compound & space group & functional & reflectance R(λ_dip) [%] \\
\hline
tetragonal Y18ThVGeB3 & P4/mmm & ML-r2SCAN & 46.1 \\
tetragonal Bi3TeSe & P4/mmm & ML-r2SCAN+rVV10 & 58.5 \\
cubic Sr12Cu6In & Im-3 & ML-r2SCAN & 49.6 \\
AlZrRhZn & F-43m & ML-r2SCAN & 43.0 \\
Mn3ScRh4 & P4/mmm & ML-r2SCAN & 42.3 \\
tetragonal Ga4NiPdRh5Au & P-42m & ML-r2SCAN & 50.7 \\
CaLa3Au4 & I4/mmm & ML-r2SCAN & 37.7 \\
Co2ZnIn2 & P-3m1 & ML-r2SCAN & 44.4 \\
tetragonal Mo2NbRh9 & P4/mmm & ML-r2SCAN & 67.4 \\
tetragonal Ti6CrCo3B6W4 & I4mm & ML-r2SCAN & 51.7 \\
CaLa2Al & P4/mmm & ML-r2SCAN & 49.8 \\
hexagonal Mg4RhFeSn2 & P-6m2 & ML-r2SCAN & 45.5 \\